A fitted model's guesses for materials that may not exist:

formula; space group; theory; remark; estimated band gap [eV]
Pr2MnOsO6; C2/m; ML-HSE06; 4f levels left out; 1.5
TcC₂H; Fm3̄m; ML-HSE06; -; 0.0
Li₈TeBr₆; Fm3̄m; ML-HSE06; -; 4.0
Li₆Be₃Al₁₁Si₂; P2/m; ML-HSE06; -; 0.0
Ta₂Cu₆S₇O; Pmn2₁; ML-HSE06; -; 2.3
Tl₂Mn₂SbSe₆; C2/m; ML-HSE06; -; 0.0
potassium gallium sulfate; C2/m; ML-HSE06; -; 6.8
C₁₆H₂₂N₂O₂₀P₄Ca₃; P1̄; ML-HSE06; -; 4.4